La2MgAu4Zn3 (P-4m2); ML-r2SCAN meta-GGA; CIELAB lightness L* 82.9
Zr2PtCr2 (Fdd2, orthorhombic); ML-r2SCAN meta-GGA; CIELAB lightness L* 79.3
Pt3InAs (P-6m2); ML-r²SCAN+rVV10; CIELAB lightness L* 77.5
Ni2PdSe6 (C2/m, monoclinic); ML-r²SCAN+rVV10; CIELAB lightness L* 82.2
Tb5Ga3Ge2Au5 (P31m, trigonal); ML-r2SCAN meta-GGA; CIELAB lightness L* 77.5
IrSr6Mg2 (P1, triclinic); ML-r2SCAN meta-GGA; CIELAB lightness L* 80.3
Ca12Zr2FeCo3Ni3 (R-3, rhombohedral); ML-r2SCAN meta-GGA; CIELAB lightness L* 78.7
YScAl (P-62m, hexagonal); ML-r2SCAN meta-GGA; CIELAB lightness L* 76.1
MgCoSi4 (I4/mcm, tetragonal); ML-r2SCAN meta-GGA; CIELAB lightness L* 77.5
Zr5SnSb3 (P63/mcm, hexagonal); ML-r2SCAN meta-GGA; CIELAB lightness L* 76.0
Zr6MnMg (I4/mmm, tetragonal); ML-r2SCAN meta-GGA; CIELAB lightness L* 81.0
Pd6Au2In (C2/m); ML-r2SCAN meta-GGA; CIELAB lightness L* 82.6
ZrRh2Mg5 (Pbam, orthorhombic); ML-r2SCAN meta-GGA; CIELAB lightness L* 79.9
Tb2TiTaN4 (P2/m, monoclinic); ML-r2SCAN meta-GGA; CIELAB lightness L* 77.0
Ba2Zr2BiSn (P4mm); ML-r²SCAN+rVV10; CIELAB lightness L* 70.1
Ca3Ga2Si2 (Immm, orthorhombic); ML-r2SCAN meta-GGA; CIELAB lightness L* 71.4
ScNi4Zn2Zr (P4/mmm, tetragonal); ML-r2SCAN meta-GGA; CIELAB lightness L* 74.9
Hf13Mn9AlCrCo6 (C222, orthorhombic); ML-r2SCAN meta-GGA; CIELAB lightness L* 77.4
Zr3N (R-3m, rhombohedral); ML-r2SCAN meta-GGA; CIELAB lightness L* 77.2
Y3Hf2ScNi18 (P4/mmm, tetragonal); ML-r2SCAN meta-GGA; CIELAB lightness L* 82.3
PbGe2Te4 (F-43m, cubic); ML-r2SCAN meta-GGA; CIELAB lightness L* 71.7
NbPt12Zn3 (P4/mmm); ML-r2SCAN meta-GGA; CIELAB lightness L* 84.7
Mg2Pd3Sb2 (R3m); ML-r2SCAN meta-GGA; CIELAB lightness L* 62.1
Mg2Fe2B2Rh4Au5 (P-1); ML-r2SCAN meta-GGA; CIELAB lightness L* 80.2